Machine-learning estimates, not calculations

| compound | symmetry | system | functional | result |
|---|---|---|---|---|
| BeO | P63mc | Fe migration by the vacancy mechanism, wurtzite, on Be's site, paired with a vacancy of Be, charge -4 | ML-HSE06 | migration enthalpy 2.07 eV |
| NiSi | - | C on Ni moving with a neighbouring V_Ni, orthorhombic | estimated r2SCAN | rate-limiting migration barrier 2.04 eV |
| SiC | F-43m | Co hopping via vacancies, 3C, on Si's site, paired with a vacancy of Si, charge -1 | surrogate r2SCAN | migration barrier 4.09 eV |
| ZnTe | F-43m | Mn migration by the interstitial mechanism, zinc-blende, charge +1 | ML-estimated r2SCAN | kinetic barrier to long-range diffusion 0.62 eV |